Estimates from a network trained on simulations for materials that may not exist (not simulated directly):

Task: estimate the ML-r2SCAN with HSE06 band edges result for a ScPd2Ga contact on gallium arsenide (110) (remark: this method failed a lab check).
Answer: electron barrier 0.5 eV